Machine-learning estimates for possibly hypothetical materials:

Compound & Symmetry & Case & Theory & Remark & Result \\
\hline
Mg$_{4}$HgSe$_{5}$ & R3m & T = 300 K & ML-r2SCAN+rVV10 & - & isotopically pure κ$_{ph}$ 3.7 W/(m K) \\
Yb$_{2}$PdGe$_{6}$ & Amm2 & - & ML-r²SCAN & - & bulk modulus 75 GPa \\
H6SiC3ONF5 & Pnma & F vacancy & ML-HSE06 & further charges may be stable & (0/+) thermodynamic transition level above the valence band edge 4.04 eV \\
BaSrP₆O₁₇ & P1̄, #2 & - & ML-r²SCAN & - & electronic part of the relative permittivity at the r²SCAN level 2.52 \\
TeO$_{2}$-GeO$_{2}$-WO$_{3}$-MgO glass (19 mol% GeO$_{2}$, 17 mol% WO$_{3}$ and 15 mol% MgO, balance TeO$_{2}$) & - & - & ML-r²SCAN & a learned potential made the glass & static dielectric constant ε$_{0}$ 15.2 \\
BaAcTcN4 & P21/m & - & ML-r²SCAN & - & conduction-band effective mass 1.30 mₑ \\
Ba$_{3}$Mg$_{7}$Ga$_{4}$ & C2/m & (010) surface & ML-r²SCAN & - & workfunction 3.07 eV \\
β-AlGaO$_{3}$–β-Al$_{0.25}$In$_{0.5}$Ga$_{1.25}$O$_{3}$ heterointerface grown on β-In$_{0.25}$Ga$_{1.75}$O$_{3}$(010) & - & - & an ML model of a dielectric-dependent hybrid with spin–orbit coupling & this method failed a lab check & VBM of β-AlGaO$_{3}$ relative to β-Al$_{0.25}$In$_{0.5}$Ga$_{1.25}$O$_{3}$ -0.10 eV \\
amorphous Hf59Al22La19 oxide & - & - & ML-r²SCAN & a learned potential made the glass & static dielectric constant ε$_{0}$ 18.3 \\
Al$_{3}$In$_{9}$Co$_{3}$AuO$_{24}$ & P4/nmm & - & ML-r²SCAN & - & effective hole mass 5.5 mₑ \\
CdW$_{6}$Se$_{8}$ & R$\bar{3}$ & - & ML-r²SCAN & - & Drude plasma frequency 1.43 eV \\
ScPd$_{2}$Al$_{3}$ & P6/mmm & Al diffusion via vacancies, path: the easiest & ML-r2SCAN on a learned potential's paths & - & barrier height for migration 0.80 eV \\